Predictions of a model fitted to DFT for known or invented materials (not simulated directly)

With ML-r2SCAN+rVV10 with HSE06 band edges, we obtain for GeF2(100) on AgInSe2(101) a hole barrier from GeF2 into AgInSe2 of -1.60 eV.
With ML-r2SCAN+rVV10 with HSE06 band edges, we obtain for Ga2AsP(100) [zincblende (110)] on As2Te3(100) a hole barrier from Ga2AsP into As2Te3 of 0.02 eV.